Surrogate-model predictions for materials that may not exist

- TiRhTe4 (Pmn21): ML-HSE06 predicted VBM–CBM gap 0.00 eV
- La5TcSn2Te8Pd3 (Pnma, No. 62): ML-HSE06 predicted VBM–CBM gap 0.50 eV
- Sr(BF4)F (P21/m, No. 11): ML-HSE06 predicted VBM–CBM gap 10.14 eV
- La6NiBi2 (P-62m, No. 189): ML-HSE06 predicted VBM–CBM gap 0.00 eV
- HgZnSeS (P1): ML-HSEsol predicted VBM–CBM gap 1.34 eV
- AmGeF7 (P21, No. 4): ML-HSE06 predicted VBM–CBM gap 4.11 eV
- HfNb3S6 (P6322, No. 182): ML-HSE06 predicted VBM–CBM gap 0.04 eV
- SnGeSi2 (Pna21, No. 33): ML-HSE06 predicted VBM–CBM gap 0.90 eV
- ZnPdCrF6 (P-31c, No. 163): ML-HSE06 predicted VBM–CBM gap 3.04 eV
- SrCaIr2Pd2O12 (P-31c, No. 163): ML-HSE06 predicted VBM–CBM gap 1.94 eV
- FrK2TaTe4 (I-42m, No. 121): ML-HSE06 predicted VBM–CBM gap 1.97 eV
- Sr2Ca2BrClO3 (Pmmm, No. 47): ML-HSE06 predicted VBM–CBM gap 4.89 eV
- Ag2GeS3 (Cc): ML-HSE06 predicted VBM–CBM gap 1.65 eV
- CrSi2O7 (C2): ML-HSE06 predicted VBM–CBM gap 3.85 eV
- Y12Ga14Sn2Se21S14 (P-3, No. 147): ML-HSE06+D3 predicted VBM–CBM gap 1.67 eV
- LaGd3Y4I24 (P-1, No. 2): ML-HSE06 predicted VBM–CBM gap 3.33 eV
- RbNb6S8 (P-6, No. 174): ML-HSE06 predicted VBM–CBM gap 0.00 eV
- Ba2Sc2Se5 (C2/m, No. 12): an ML model of an optimally tuned hybrid with spin-orbit coupling predicted VBM–CBM gap 2.39 eV
- KRb3Pu2Sb2Te8 (P2/m, No. 10): ML-HSE06 predicted VBM–CBM gap 1.35 eV
- Tl3NpSe4 (Cmmm): ML-HSE06 predicted VBM–CBM gap 0.00 eV
- Ti3N2 (Fddd, No. 70): ML-HSE06 predicted VBM–CBM gap 0.00 eV
- Na2Gd4Am2W4O21 (P-1, No. 2): ML-DD-RSH-CAM with spin-orbit coupling predicted VBM–CBM gap 2.17 eV
- B3PH6C12N2O9 (P1, No. 1): ML-HSE06 predicted VBM–CBM gap 3.17 eV
- Cu2HgO4 (P21/c, No. 14): ML-HSE06 predicted VBM–CBM gap 1.78 eV
- RbPaNpO6 (Pmmm, No. 47): ML-GW (G0W0@r²SCAN) predicted VBM–CBM gap 3.06 eV
- Ac2InGaO6 (P21/c, No. 14): ML-HSE06 predicted VBM–CBM gap 4.55 eV
- Ba3ZnMgSi2N6 (Cc, No. 9): ML-HSE06 predicted VBM–CBM gap 3.06 eV
- Si3Ni2Sn6As2O19 (P1, No. 1): ML-GW (G0W0@HSE06) predicted VBM–CBM gap 3.70 eV
- KSbS2 (Cc, No. 9): ML-HSE06 predicted VBM–CBM gap 2.49 eV
- Cu2NOF5 (Cc, No. 9): ML-HSE06 predicted VBM–CBM gap 3.45 eV
- C12N18 (P-1, No. 2): ML-HSE06 predicted VBM–CBM gap 3.03 eV
- SnSiO2F4 (C2/m, No. 12): ML-HSE06 predicted VBM–CBM gap 5.27 eV